Estimates for ideal, clean interfaces

ML-r2SCAN+rVV10 gives a film of tantalum digermanide (0001) on NbAu2(11-20) a work of separation of 3.47 J m-2.